Machine-learning estimates, not calculations

Diffusion of the Mo_Ge-V_Ge complex in germanium (2- charge state) was studied in surrogate r2SCAN, where its migration barrier equals 1.57 eV. Within ML-r2SCAN, diffusion of the I_As-V_As complex in aluminum arsenide (1- charge state) is found to have a migration barrier of 3.09 eV. Within ML-estimated HSE06, interstitial iron diffusion in monoclinic zirconia (2+ charge state) is found to have a migration barrier of 3.24 eV. Within ML-estimated r2SCAN, diffusion of the I_O-V_O complex in bixbyite scandium oxide (3+ charge state) is found to have a migration barrier of 2.33 eV. Within estimated r2SCAN, interstitial silver diffusion in gallium nitride (1+ charge state) is found to have a migration barrier of 0.65 eV. Within surrogate r2SCAN, interstitial bromine diffusion in corundum alumina (3+ charge state) is found to have a migration barrier of 2.67 eV. Within estimated r2SCAN, interstitial aluminum diffusion in zinc telluride (1+ charge state) is found to have a migration barrier of 0.99 eV. Within estimated r2SCAN, Sr migration by the interstitial mechanism in GaP (F-43m) (zinc-blende, charge +2) is found to have a migration barrier of 1.41 eV. Within ML-r2SCAN, interstitial silver diffusion in rutile titanium dioxide (3+ charge state) is found to have a migration barrier of 0.76 eV. Within ML-predicted HSE06, interstitial manganese diffusion in gallium antimonide (2+ charge state) is found to have a migration barrier of 0.61 eV. Interstitial nitrogen diffusion in monoclinic hafnium oxide (1- charge state) was studied in ML-predicted r2SCAN, where its migration barrier equals 1.97 eV. Within surrogate HSE06, interstitial hafnium diffusion in rhombohedral lanthanum aluminate (2+ charge state) is found to have a migration barrier of 1.79 eV.